Properties predicted by machine learning for real and hypothetical materials (not simulated directly):

ML-r2SCAN run on orthorhombic MoNi4Pt2 (Cmmm, no. 65) finished: interband contribution to ε2 at 1.25 eV = 57.5
ML-r2SCAN run on hexagonal NbGa (P-6m2, no. 187) finished: interband contribution to ε2 at 1.25 eV = 30.5
ML-r2SCAN run on trigonal NbAl15C8 (P3m1, no. 156) finished: interband contribution to ε2 at 1.25 eV = 9.7
ML-r2SCAN run on tetragonal ordered Zr1.5Ti0.5Cu (P4mm, no. 99) finished: interband contribution to ε2 at 1.25 eV = 35.2